Estimated by a model fitted to DFT

{"formula": "hexagonal PtSb (10-10) on top of trigonal CaCd2P2 (10-11)", "xc": "ML-predicted r²SCAN+rVV10", "remark": "this method failed a lab check: work of separation", "work of separation W_sep [J m-2]": 0.79}
{"formula": "tetragonal Ta3B2 (100) on top of monoclinic ZrSe3 (001)", "xc": "ML-predicted r²SCAN+rVV10", "remark": "this method failed a lab check: work of separation", "work of separation W_sep [J m-2]": 2.16}
{"formula": "cubic Si (110) on top of trigonal Pr2O2Se (01-11)", "xc": "ML-predicted r²SCAN+rVV10", "work of separation W_sep [J m-2]": 1.42}
{"formula": "cubic BaMoO3 (100) on top of monoclinic As2Te3 (100)", "xc": "ML-predicted r²SCAN+rVV10", "remark": "this method failed a lab check: work of separation", "work of separation W_sep [J m-2]": 0.68}
{"formula": "triclinic Ca2V2O7 (100) on top of trigonal CdAs2O6 (10-10)", "xc": "ML-predicted r²SCAN+rVV10", "work of separation W_sep [J m-2]": 0.83}
{"formula": "orthorhombic Ba2ZnSb2 (010) on top of trigonal SrMg2N2 (10-11)", "xc": "ML-predicted r²SCAN+rVV10", "work of separation W_sep [J m-2]": 0.5}
{"formula": "Ag (111)/brookite-structured TiO2 (110)", "xc": "ML-predicted r²SCAN+rVV10", "remark": "this method failed a lab check: a work of adhesion's change between two substrates", "work of separation W_sep [J m-2]": 0.71}
{"formula": "cubic CoSi (110) on top of rutile IrO2 (100)", "xc": "ML-predicted r²SCAN+rVV10", "work of separation W_sep [J m-2]": 3.7}
{"formula": "hexagonal Nb4AlC3 (0001) on top of rhombohedral Y2C (0001)", "xc": "ML-predicted r²SCAN+rVV10", "work of separation W_sep [J m-2]": 2.87}
{"formula": "orthorhombic TiSi (210) on top of rock-salt HoN (100)", "xc": "ML-predicted r²SCAN+rVV10", "remark": "this method failed a lab check: work of separation", "work of separation W_sep [J m-2]": 1.9}
{"formula": "cubic CdF2 (111) on top of zircon-type ZrSiO4 (100)", "xc": "ML-predicted r²SCAN+rVV10", "work of separation W_sep [J m-2]": 1.35}
{"formula": "β-BaCu4S3 (010) on top of orthorhombic Ca2Ge (001)", "xc": "ML-predicted r²SCAN+rVV10", "work of separation W_sep [J m-2]": 1.01}